## monolayer MoSi2N4 contacted by Pt3Sn (111)
ML-r2SCAN+rVV10 results
unrelaxed work of separation: 0.47 J/m²

## monolayer BiOBr on Ru(0001)
ML-r2SCAN+rVV10 results
unrelaxed work of separation: 0.60 J/m²

## monolayer Bi2Se3 contacted by ZrN (100)
ML-r2SCAN+rVV10 results
unrelaxed work of separation: 1.71 J/m²

## monolayer MoSe2 contacted by PtTe
ML-r2SCAN+rVV10 results
unrelaxed work of separation: 0.33 J/m²

## monolayer MoSe2 contacted by In (001)
ML-r2SCAN+rVV10 results
unrelaxed work of separation: 0.41 J/m²

## monolayer PdS2 contacted by NbSe2
ML-r2SCAN+rVV10 results
unrelaxed work of separation: 0.30 J/m²

## monolayer MoSi2N4 contacted by PtTe
ML-r2SCAN+rVV10 results
unrelaxed work of separation: 0.30 J/m²

## monolayer arsenene contacted by Ru (0001)
ML-r2SCAN+rVV10 results
unrelaxed work of separation: 2.04 J/m²

## monolayer α-In2Se3 (octahedral In down) contacted by PtTe2
ML-r2SCAN+rVV10 results
unrelaxed work of separation: 0.35 J/m²

## monolayer TiS3 contacted by NbN (100)
ML-r2SCAN+rVV10 results
unrelaxed work of separation: 2.42 J/m²

## monolayer BiOI contacted by Nb2CS2
ML-r2SCAN+rVV10 results
unrelaxed work of separation: 0.26 J/m²

## monolayer GaTe contacted by TaN (110)
ML-r2SCAN+rVV10 results
unrelaxed work of separation: 1.56 J/m²

## monolayer BiOI contacted by NbS2
ML-r2SCAN+rVV10 results
unrelaxed work of separation: 0.25 J/m²

## monolayer WSSe (Se side down) contacted by Mo (110)
ML-r2SCAN+rVV10 results
unrelaxed work of separation: 1.35 J/m²

## monolayer MoSe2 on RuO2(110)
ML-r2SCAN+rVV10 results
unrelaxed work of separation: 0.42 J/m²

## monolayer Sb2Te3 contacted by TiTe2
ML-r2SCAN+rVV10 results
unrelaxed work of separation: 0.26 J/m²

## monolayer arsenene contacted by Co (10-10)
ML-r2SCAN+rVV10 results
unrelaxed work of separation: 2.03 J/m²

## monolayer MoSi2N4 on Al(111)
ML-r2SCAN+rVV10 results
unrelaxed work of separation: 0.32 J/m²

## monolayer phosphorene contacted by TiSe2
ML-r2SCAN+rVV10 results
unrelaxed work of separation: 0.29 J/m²

## monolayer antimonene contacted by TaN (100)
ML-r2SCAN+rVV10 results
unrelaxed work of separation: 2.28 J/m²

## monolayer phosphorene on PdBi2
ML-r2SCAN+rVV10 results
unrelaxed work of separation: 0.42 J/m²

## monolayer ZrSe3 contacted by Ir (100)
ML-r2SCAN+rVV10 results
unrelaxed work of separation: 2.51 J/m²

## monolayer InSe contacted by Ni (100)
ML-r2SCAN+rVV10 results
unrelaxed work of separation: 1.88 J/m²

## monolayer WSe2 contacted by NbS2
ML-r2SCAN+rVV10 results
unrelaxed work of separation: 0.36 J/m²

## monolayer BiOBr contacted by NiTe2
ML-r2SCAN+rVV10 results
unrelaxed work of separation: 0.24 J/m²

## monolayer HfS2 on PtTe2
ML-r2SCAN+rVV10 results
unrelaxed work of separation: 0.27 J/m²

## monolayer SnS contacted by ZrC (100)
ML-r2SCAN+rVV10 results
unrelaxed work of separation: 0.91 J/m²

## monolayer WSi2N4 contacted by TiSe2
ML-r2SCAN+rVV10 results
unrelaxed work of separation: 0.29 J/m²

## monolayer ZrS3 contacted by In (101)
ML-r2SCAN+rVV10 results
unrelaxed work of separation: 0.41 J/m²

## monolayer GaS contacted by Zr (10-10)
ML-r2SCAN+rVV10 results
unrelaxed work of separation: 6.40 J/m²

## monolayer BiOI contacted by HfTe2
ML-r2SCAN+rVV10 results
unrelaxed work of separation: 0.21 J/m²

## monolayer SnSe contacted by Cd (0001)
ML-r2SCAN+rVV10 results
unrelaxed work of separation: 0.56 J/m²